# Values estimated by a neural network for possibly hypothetical materials (not simulated directly)

- Re(0001) on KCl(110) (rock salt structure): ML-r2SCAN+rVV10 with HSE06 band edges electron injection barrier 2.5 eV